Compound & Method & Areal energy density of the interface [J/m²] \\
\hline
ScNiSi/6H-SiC(000-1) & ML-DFT (r2SCAN) & 1.72 \\